These calculated values have been blurred a little, so none is exact

| compound | space group | system | theory | remark | result |
|---|---|---|---|---|---|
| wurtzite aluminium nitride | - | H interstitial defect complexed with a H interstitial defect | approximate HSE06 hybrid DFT | - | complex binding energy (energy released on pairing) for H_{i}′ + H_{i}′ → (H_{i}–H_{i})′′ -0.64 eV |
| bromellite (beryllium monoxide) | - | Li-on-Be substitution complexed with a Li-on-Be substitution | approximate HSE06 hybrid DFT | - | complex binding energy (energy released on pairing) for Fermi energy at mid-gap -0.55 eV |
| 3C-carborundum | F-43m | H interstitial defect complexed with a H interstitial defect | approximate HSE06 hybrid DFT | - | complex binding energy (energy released on pairing) for H_{i}^• + H_{i}^• → (H_{i}–H_{i})^•• 0.09 eV |
| monoclinic hafnium(IV) oxide | P21/c | H interstitial defect complexed with a Ca-on-Hf substitution | approximate HSE06 hybrid DFT | - | complex binding energy (energy released on pairing) for Fermi energy at the conduction band edge -0.55 eV |
| alpha-quartz SiO2 | P3221 | Sn on Si's site next to interstitial O | approximate HSE06 hybrid DFT | - | complex binding energy (energy released on pairing) for Sn_{Si}^× + O_{i}^× → (Sn_{Si}–O_{i})^× 0.01 eV |
| sapphire (aluminum(III) oxide) | - | H interstitial defect complexed with a C-on-O substitution | approximate HSE06 hybrid DFT | - | complex binding energy (energy released on pairing) for C_{O}^× + H_{i}^• → (C_{O}–H_{i})^• 1.07 eV |
| bixbyite diindium trioxide | Ia-3 | Si-on-In substitution complexed with a Ga-on-In substitution | approximate HSE06 hybrid DFT | - | complex binding energy (energy released on pairing) for Fermi energy at the conduction band edge 0.29 eV |
| wurtzite GaN | P63mc | Fe on Ga's site next to a vacancy of N | approximate HSE06 hybrid DFT | - | complex binding energy (energy released on pairing) for Fe_{Ga}^× + V_{N}^•• → (Fe_{Ga}–V_{N})^•• 0.83 eV |
| anatase titanium(IV) oxide | - | H interstitial defect complexed with a Mg-on-Ti substitution | approximate HSE06 hybrid DFT | - | complex binding energy (energy released on pairing) for Mg_{Ti}′′ + H_{i}^• → (Mg_{Ti}–H_{i})′ 0.4 eV |
| boron nitride | F-43m | S-on-N substitution complexed with an O-on-N substitution | approximate HSE06 hybrid DFT | - | complex binding energy (energy released on pairing) for neutral pair from neutral constituents 2.18 eV |
| 2H-tungsten(IV) sulfide | P63/mmc | H interstitial defect complexed with a Ta-on-W substitution | approximate HSE06 hybrid DFT | - | complex binding energy (energy released on pairing) for Fermi energy at the conduction band edge 0.23 eV |
| zinc-blende cadmium(II) telluride | - | Cl-on-Te substitution complexed with a Cl-on-Te substitution | approximate HSE06 hybrid DFT | the host may rearrange around Cl_Te–Cl_Te(0) | complex binding energy (energy released on pairing) for Cl_{Te}^• + Cl_{Te}^• + 2 e⁻ → (Cl_{Te}–Cl_{Te})^× 0.34 eV |
| romarchite (tin(II) oxide) | - | vacancy on the Sn sublattice complexed with an Y-on-Sn substitution | approximate HSE06 hybrid DFT | - | complex binding energy (energy released on pairing) for Y_{Sn}^• + V_{Sn}′′ → (Y_{Sn}–V_{Sn})′ 0.65 eV |
| diamond cubic Si | Fd-3m | Se on Si's site next to interstitial Cl | approximate HSE06 hybrid DFT | - | complex binding energy (energy released on pairing) for Se_{Si}^× + Cl_{i}^• → (Se_{Si}–Cl_{i})^• 1.32 eV |
| rhombohedral LaAlO3 | R-3c | vacancy of Al next to interstitial H | approximate HSE06 hybrid DFT | - | complex binding energy (energy released on pairing) for V_{Al}′′′ + H_{i}^• → (V_{Al}–H_{i})′′ 2.04 eV |
| 2H-tungsten(IV) selenide | P63/mmc | vacancy on the W sublattice complexed with a N-on-Se substitution | approximate HSE06 hybrid DFT | N_Se–v_W(0) is lower with its parts further apart | complex binding energy (energy released on pairing) for neutral pair from neutral constituents -0.46 eV |